{"compound": "1L-MoS₂/As(01-12) interface", "method": "ML-r2SCAN+rVV10", "unrelaxed work of separation [J/m²]": 0.4}
{"compound": "1L-MoTe₂/TaC(100) interface", "method": "ML-r2SCAN+rVV10", "unrelaxed work of separation [J/m²]": 0.8}
{"compound": "yttrium silver fluoride (YAgF₄)", "space_group": "P4/mmm", "system": "(101) surface plane", "method": "ML-r2SCAN", "ionization potential [eV]": 6.4}
{"compound": "β-(AlₓGa₁₋ₓ)₂O₃ (x = 0.25)/β-Al₀.₂₅In₀.₂₅Ga₁.₅O₃ on a (001) β-Al₀.₂₅Ga₁.₇₅O₃ substrate", "method": "an ML model of a dielectric-dependent hybrid with spin–orbit coupling", "remark": "this method failed a lab check", "hole barrier from the first layer into the second [eV]": 0.0}
{"compound": "Ta₅Ge₂Si", "space_group": "I4/mcm", "method": "ML-r2SCAN", "shear modulus [GPa]": 122}
{"compound": "MgCrO₄ (magnesium chromate(VI))", "space_group": "Cmcm", "system": "substitutional Al impurity at the Mg site", "method": "ML-r2SCAN with HSE06 band edges", "remark": "further charges may be stable", "transition level above valence band (+1/0) [eV]": 2.7}
{"compound": "Sr2BiFeO6", "space_group": "Fm-3m", "method": "ML-r2SCAN+U and HSE06", "static dielectric constant": 29}
{"compound": "Ba₆Ca₅ intermetallic", "space_group": "Immm", "system": "interchange of one Ba atom and one Ca atom, charge: 0", "method": "ML-r2SCAN", "energy to exchange two nearby atoms [eV]": -0.1}
{"compound": "I41md TaAs(101) on Pnma SrIn2O4(001)", "method": "ML-r2SCAN+rVV10", "remark": "this method failed a lab check", "work of separation [J/m²]": 2.0}
{"compound": "amorphous Ge₂₈Sb₇S₆₅", "method": "ML-r2SCAN+D3", "remark": "a learned potential made the glass", "formation energy [eV/atom]": -0.3}
{"compound": "CoOSi₄", "space_group": "R-3m", "system": "(0001) surface plane", "method": "an ML model of the study of adsorption in HSE06+D4 (starting from r2SCAN's structures)", "adsorption energy of CH3 by HSE06+D4 [eV]": 0.0}
{"compound": "CaTiO₃/CaTiO₃ on a (001) SrTiO₃ substrate", "method": "an ML model of a dielectric-dependent hybrid with spin–orbit coupling", "remark": "this method failed a lab check", "hole barrier from the first layer into the second [eV]": 0.0}
{"compound": "bismuth magnesium sulfide (Bi₂Mg₁₆S₁₉)", "space_group": "Imm2", "method": "ML-r2SCAN+U", "formation energy [eV/atom]": -1.5}
{"compound": "Nb₃Te/AlGaN₂(10-10) metal-semiconductor junction", "method": "ML-r2SCAN with HSE06 band edges", "remark": "this method failed a lab check", "electron barrier [eV]": 1.7}
{"compound": "SrZrₓHf₁₋ₓO₃ (x = 0.75)/PbTiO₃ on a (001) Sr₀.₅Pb₀.₅SnO₃ substrate", "method": "an ML model of a dielectric-dependent hybrid with spin–orbit coupling", "remark": "this method failed a lab check", "hole barrier from the first layer into the second [eV]": -1.6}
{"compound": "La₃CuGeSe₇", "space_group": "P6₃", "system": "substitutional Si impurity at the Ge site", "method": "ML-r2SCAN+rVV10 with HSE06 band edges", "remark": "further charges may be stable", "transition level above valence band (0/-1) [eV]": 2.0}
{"compound": "La/a-SiO₂", "method": "ML-r2SCAN", "remark": "a learned potential made the glass", "unrelaxed work of separation [J/m²]": 3.0}
{"compound": "Mg6TeS5", "space_group": "C2/m", "method": "ML-HSE06", "predicted band gap [eV]": 2.8}
{"compound": "Fe₃Ge/Ge(111) metal-semiconductor junction", "method": "ML-r2SCAN with HSE06 band edges", "remark": "this method failed a lab check", "electron barrier [eV]": 0.6}
{"compound": "Ba8Pd2PtIn", "space_group": "P2/m", "method": "ML-r2SCAN", "formation energy [eV/atom]": -0.5}
{"compound": "lanthanum iridium silicide (LaIrSi)", "space_group": "P4/nmm", "method": "ML-r2SCAN+rVV10", "shear modulus [GPa]": 48}
{"compound": "Ni₁₂Te₄NO", "space_group": "I4mm", "method": "ML-r2SCAN", "plasma frequency [eV]": 2.6}
{"compound": "monolayer BiOI on AuAl2(111)", "method": "ML-r2SCAN+rVV10", "unrelaxed work of separation [J/m²]": 0.3}
{"compound": "β-(AlₓGa₁₋ₓ)₂O₃ (x = 0.75)/β-Al₀.₇₅In₀.₅Ga₀.₇₅O₃ on a (010) β-AlGaO₃ substrate", "method": "an ML model of a dielectric-dependent hybrid with spin–orbit coupling", "remark": "this method failed a lab check", "hole barrier from the first layer into the second [eV]": -0.3}